| Formula | Symmetry | Case | Method | Remark | Result |
|---|---|---|---|---|---|
| Li3GaS3 | Pnma, No. 62 | substitutional silicon on the gallium site | ML-HSE | further charges may be stable | charge-state transition level (1+/0) referenced to the VBM 3.15 eV |
| amorphous La52Si35Mg13 oxide | - | - | an ML model of a learned potential | - | mass density 4.85 g/cm³ |
| LiZnI3 | P-1, No. 2 | - | ML-r2SCAN+rVV10 | - | effective mass of electrons 0.73 m_0 |
| a-Pb27In13Ag4Se56 (at.%) | - | - | ML-r2SCAN+rVV10 | a learned potential made the glass | Young's modulus (Y) 26.0 GPa |